About these data: all values are estimated by a machine-learned model of the named method and are neither calculated nor measured. Some random noise has been added.

ML-estimated r2SCAN work of separation (relaxed, with the impurity staying on whichever surface gives the lower energy) for Ag(111)/B-ended CuAl2-type W2B(001) with S at 11.9 atoms per nm² between film and substrate (remark: not checked against measurements): 0.32 J/m2.
We report the ML-estimated r2SCAN relaxed work of separation (impurity left on the energetically preferred surface) for MgB-ended MgB2(10-14) (aluminium diboride structure) covered first with N at a dose of 6.8e14 cm^-2 and then with Al(111) (remark: not checked against measurements) as about 2.31 J/m².
For the interface segregation energy for an extra O atom between lattice sites at an interface site in the Hf (hcp)/Si(001) stack (remark: an idealized interface), the ML-estimated r2SCAN value is -2.7 eV.
This section concerns N at a site normally held by Si immediately neighbouring a single Li atom replacing Ge in SiGe, whose neutral-state binding energy in ML-estimated HSE06 is 2.9 eV.
For Sn(100)/β-silicon nitride-type Si3N4(0001) with C at a coverage of 0.50 ML between film and substrate (remark: not checked against measurements), the ML-estimated r2SCAN film-substrate work of separation (including relaxation, with the impurity remaining on the surface where it is more stable) is 0.6 J/m2.
We report the ML-estimated r2SCAN bulk-to-interface segregation energy for interstitial Hf at the junction of PtZn and Si(001) (remark: an idealized interface) as -2.9 eV.
The ML-estimated HSE06 result for the neutral-state binding energy of the first-neighbour pair formed by Sb substituting for Sc and an interstitial Ru atom in bixbyite Sc2O3 is 0.3 eV.
The value we adopt for the ML-estimated HSE06 pairing energy (isolated neutral defects minus neutral pair, positive if bound) of a single Te atom replacing P and an empty P lattice site side by side in zinc-blende InP is about 1.51 eV.
What does ML-estimated HSE06 give for the neutral complex binding energy of the Zr_i defect immediately neighbouring an extra Au atom between lattice sites in silicon? 1.38 eV.
